Estimates, from a fitted model

Columns: ML-estimated band gap [electron-volts]; ML-estimated atomic volume Ω [Å³]; ML-estimated incompressibility [GPa]; ML-estimated shear modulus [GPa]; ML-estimated melting temperature T_m [kelvin]
NaInS0.58Se1.42 (space group R-3m), 2.57 23.1 44 24.7 1159
AlNiHg₂O₄, 2.18 13.09 110 41.4 1368
BAs₀.₉₉O₀.₀₁, 1.74 13.63 140 126 2024
LaHf₂F₁₁, 9.20 14.96 63 34.8 1220
BaTeCoO, 1.16 23.7 48 23.7 1531
ScNbCd2O6, 3.56 12.27 160 66 1933
RbSmSnSe₄, 1.89 31.6 22 12.3 1182
TaAgTi₂O₇, 2.85 11.40 170 76 1641